an ML model of a dielectric-dependent hybrid+SOC predicts that the Pb0.5Ba0.5TiO3–NaSbO3 heterointerface grown on KTaO3(001) (remark: this method failed a lab check) has a conduction band offset (NaSbO3 relative to Ba0.5Pb0.5TiO3) of -1.2 eV.
ML-r2SCAN+rVV10 predicts that amorphous Si50Hf34As16 oxide (remark: a learned potential made the glass) has a ΔE_form of -3.0 eV atom⁻¹.
ML-r2SCAN predicts that Ag2TmGaO4 in P-3m1 has a κL (avg., isotopically pure, 300 K, r2SCAN-BTE) of 10 W/m·K.
ML-r2SCAN+rVV10 predicts that amorphous 78.8ZnO·13.9Ga2O3·7.3In2O3 (remark: a learned potential made the glass) has a ΔE_form of -1.7 eV atom⁻¹.
ML-r2SCAN gives hexagonal NSc3(10-12) surface in #194 a workfunction of 3.2 eV.
ML-r2SCAN with HSE06 band edges predicts that CoAl on Ge(001) (remark: this method failed a lab check) has an n-type SBH of 0.5 eV.
ML-r2SCAN predicts that the (0001) surface of CaSc2Au4In in R-3m has an E_surf of 0.9 J/m².
ML-r2SCAN+rVV10 gives R-3m NaYS2(10-14) on Pnma Ca2Si(100) (remark: this method failed a lab check) a work of separation of 0.8 J/m².
ML-r2SCAN+rVV10 predicts that BL Al2Ge2O5(OH)4 (SG #1) (remark: this method failed a lab check) has a work of separation of 0.40 J/m².
ML-r2SCAN+rVV10 gives a Ca3AsN(100) [Pnma]/In2Si2O7(110) [C2/m] stack (remark: this method failed a lab check) a work of separation of 1.7 J/m².
ML-r2SCAN and r2SCAN+rVV10 predicts that orthorhombic potassium tetrabromoindate (KInBr4) in #52 has a high-frequency dielectric constant of 3.0.
ML-r2SCAN gives tetragonal P4SiSr2Ti in #82 an enthalpy of formation of -0.9 eV atom⁻¹.